| compound | method | remark | result |
|---|---|---|---|
| GaAs1−xSbx (x = 0.0625)/In0.375Ga0.625As0.5625P0.4375 interface (substrate: Ge(110)) | ML-HSE06 + spin-orbit coupling | this method failed a lab check | conduction band lineup (In0.375Ga0.625As0.5625P0.4375 measured from GaAs0.9375Sb0.0625) -0.02 eV |
| InxGa1−xAs (x = 0.125)/InxAl1−xAs (x = 0.1875) interface (substrate: GaAs(001)) | ML-HSE06 + spin-orbit coupling | this method failed a lab check | conduction band lineup (In0.1875Al0.8125As measured from In0.125Ga0.875As) 0.31 eV |